## LiFeSe2 [#122]
ML-r2SCAN results
estimated band gap: 1.11 eV